Estimated by a model fitted to DFT

| Crystal | Symmetry | Case | Functional | Remark | Result |
|---|---|---|---|---|---|
| diamond cubic Si | - | interstitial K immediately neighbouring Pd at a site normally held by Si | surrogate HSE06 | shallow levels aren't counted | +1/0 ionization level above the VBM 0.54 eV |
| diamond (C) | - | pair made of interstitial vanadium and nitrogen at a substitutional site | ML-predicted hybrid DFT (HSE06) | shallow levels aren't counted | transition level above valence band (0/-1) 4.95 eV |
| zinc-blende AlAs | F-43m | Sn on Al's site next to interstitial Cu | estimated HSE06 | shallow levels aren't counted | +2/0 ionization level above the VBM 1.47 eV |
| zinc-blende CdTe | F-43m | H interstitial beside a Br atom occupying a Te site | estimated HSE06 | shallow levels aren't counted | transition level above valence band (+2/0) 0.88 eV |
| β-Ga2O3 | - | extra, interstitial chromium atom beside a Re_Ga substitution | ML-estimated HSE06 | shallow levels aren't counted | ε(+5/+4) − E_V 1.02 eV |
| monoclinic HfO2 | P21/c | nearest-neighbor pair of a copper interstitial and tungsten at a hafnium site | ML-estimated HSE06 | shallow levels aren't counted | position of the +1/0 level above the VBM 4.42 eV |
| rhombohedral LaAlO3 | - | In substituting for Al in the first coordination shell of a single Zr atom replacing Al | surrogate HSE06 | shallow levels aren't counted | thermodynamic +2/+1 level above the valence band 0.08 eV |
| wurtzite GaN | - | nearest-neighbor pair of interstitial N and a La_Ga substitution | ML-HSE06 | shallow levels aren't counted | +1/0 level relative to the VBM 1.73 eV |
| zinc-blende SiGe | - | nearest-neighbor pair of Sr in place of one Ge atom and Cu on the Ge site, an ordered alloy | ML-HSE06 | shallow levels aren't counted | transition level above valence band (-1/-2) 0.81 eV |
| bulk 2H-WSe2 | - | La on W's site next to Ni on W's site | ML-predicted HSE06 | shallow levels aren't counted | -2/-3 level relative to the VBM 1.34 eV |
| beta-Si3N4 | P63/m | titanium on the silicon site next to zirconium substituting for silicon | ML-predicted HSE06 | shallow levels aren't counted | 0/-1 charge-state transition energy above the VBM 3.48 eV |
| rutile SnO2 | - | one Si atom in place of a host Sn atom adjacent to Si occupying one Sn site | ML-estimated HSE06 | shallow levels aren't counted | ε(+1/0) − E_V 0.91 eV |
| bixbyite Y2O3 | - | Ge in place of one Y atom next to Ti substituting for Y | ML-estimated HSE06 | shallow levels aren't counted | -1/-2 thermodynamic level (from VBM) 5 eV |
| HfZrO4 | Pc | lutetium at a hafnium site beside an aluminum atom occupying a hafnium site, an ordered alloy | ML-predicted HSE06 | shallow levels aren't counted | thermodynamic +1/0 level above the valence band 0.53 eV |
| monoclinic ZrO2 | P21/c | W_Zr substitutional defect and an extra Cu atom between lattice sites side by side | surrogate HSE06 | shallow levels aren't counted | energy of the +1/0 transition above the valence band top 4.45 eV |
| wurtzite AlN | - | C on the N sublattice paired with the Ni_i defect at nearest-neighbour distance | ML-estimated HSE06 | shallow levels aren't counted | transition level above valence band (+2/+1) 0.47 eV |